Formula, Space group, Method, Reflectance (650 nm) [%]
YBi2TaO8, Cmmm, ML-DFT (r2SCAN), 13.0